Cs3 Cu1 O6 Ti2 (P1), Cs vacancy (V_Cs) diffusion, ion charge: 2, path: the easiest by ML-r²SCAN on a learned potential's paths -> migration barrier 0.6 eV
Ca2InSbO6 (P21/c) by ML-r2SCAN -> electronic permittivity 3.9
SrZr0.25Hf0.75O3/YLuO3 heterojunction on a (001) NaNbO3 substrate by an ML model of a dielectric-dependent hybrid + spin-orbit coupling (remark: this method failed a lab check) -> hole barrier from the first layer into the second -0.9 eV
cobalt in rhodium at 800 K by ML-r2SCAN -> free energy of segregation to grain boundaries -0.2 eV
Pd(111) on TiSi(110) (FeB structure) by ML-r²SCAN+rVV10 (remark: this method failed a lab check) -> work of separation 4.1 J/m²
monolayer Sb2Te3 on Ni(111) by ML-r²SCAN+rVV10 -> unrelaxed work of separation 1.6 J/m²
Cd3 In2 S6 (R3), Ru at the Cd position, at the allowed chemical potentials that minimize its formation energy by ML-r²SCAN with HSE06 band edges (remark: further charges may be stable) -> formation energy with Fermi level in mid gap 1.7 eV
Au1 Pd1 Sb2 Sr2 (P-6m2) by ML-r²SCAN+rVV10 -> formation energy -1.0 eV per atom
Mg2Sc3In2Fe6 (R-3m), (10-11) surface by ML-r2SCAN -> surface energy 1.4 J/m²
rhombohedral BaGeF6(01-12) contacted by cubic LuPd(100) by ML-r²SCAN+rVV10 with HSE06 band edges (remark: this method failed a lab check) -> electron barrier 1.0 eV
P42/mnm NiF2(110) on P21/c LaVO4(001) by ML-r²SCAN+rVV10 with HSE06 band edges -> valence offset (film less substrate) 0.3 eV
Al6 Cd5 S14 (P2/c), Al–Cd exchange defect, charge: 0 by ML-r2SCAN -> energy to exchange two nearby atoms 0.8 eV